Surrogate-model predictions

ML-r2SCAN+rVV10 predicts that an antimony(0001)/MoN-terminated molybdenum mononitride (11−20) stack (remark: this method has passed no lab check, and failed one on pairs that react) has a work of separation of 1.31 J/m².
ML-r2SCAN+rVV10 predicts that Co2AlSi2(01-11) on top of Pd3Sn(111) has a work of separation of 2.74 J/m².
ML-r2SCAN+rVV10 predicts that hafnium monosilicide (001) on top of body-centered cubic tungsten(111) has a work of separation of 3.88 J/m².
ML-r2SCAN+rVV10 predicts that Mo3Ga(110) on top of LaMg(100) has a work of separation of 3 J/m².
ML-r2SCAN+rVV10 predicts that silicon disulfide (010) on top of tungsten trioxide (001) has a work of separation of 0.25 J/m².
ML-r2SCAN+rVV10 gives Nb3Te(100) on top of TiIr3(110) a work of separation of 5.4 J/m².
ML-r2SCAN+rVV10 predicts that Fd-3m Si(110) on Pnma CaZrO3(100) has a work of separation of 1.92 J/m².
ML-r2SCAN+rVV10 gives Ni3Sn4(20-1) on top of lanthanum niobate (22-1) (remark: this method failed a lab check: work of separation) a work of separation of 0.77 J/m².
ML-r2SCAN+rVV10 predicts that MnIr(101) on top of NbAu2(10-10) has a work of separation of 4.51 J/m².
ML-r2SCAN+rVV10 gives hexagonal copper aluminum oxide (10-10) on top of Bi2OS2(001) a work of separation of 0.39 J/m².
ML-r2SCAN+rVV10 gives cubic cadmium sulfide (100) on top of Pb2OClF(010) a work of separation of 1.17 J/m².
ML-r2SCAN+rVV10 gives a tungsten(110)/barium tungstate (101) stack (remark: this method failed a lab check: a work of adhesion's change between two substrates) a work of separation of 0.63 J/m².
ML-r2SCAN+rVV10 predicts that vanadium(110) on top of zirconium monotelluride (10-11) has a work of separation of 3.22 J/m².
ML-r2SCAN+rVV10 gives rhodium(111) on top of CdZnTe2(100) [zincblende (110)] (remark: this method failed a lab check: work of separation) a work of separation of 1.65 J/m².
ML-r2SCAN+rVV10 gives platinum manganese (110) on top of copper aluminum ditelluride (001) (remark: this method failed a lab check: work of separation) a work of separation of 1.79 J/m².
ML-r2SCAN+rVV10 predicts that zirconium monotelluride (10-10) on top of neodymium(0001) has a work of separation of 1.63 J/m².
ML-r2SCAN+rVV10 gives titanium trialuminide (101) on top of titanium aluminide (101) a work of separation of 3.24 J/m².
ML-r2SCAN+rVV10 predicts that PaIr3(100) on top of terbium arsenide (100) has a work of separation of 3.56 J/m².
ML-r2SCAN+rVV10 gives platinum(111) on top of calcium chromate (101) (remark: this method failed a lab check: work of separation) a work of separation of 0.82 J/m².
ML-r2SCAN+rVV10 predicts that palladium diantimonide (100) on top of thorium monotelluride (111) has a work of separation of 2.42 J/m².
ML-r2SCAN+rVV10 predicts that MgAg(111) on top of titanium(0001) has a work of separation of 2.9 J/m².
ML-r2SCAN+rVV10 gives titanium(III) oxide (0001) on top of TiRe(111) a work of separation of 3.05 J/m².
ML-r2SCAN+rVV10 gives Cu6Sn5(100) on top of hexagonal yttrium disilicide (11-20) a work of separation of 1.39 J/m².
ML-r2SCAN+rVV10 gives ThGe(100) on top of iridium(100) a work of separation of 4.43 J/m².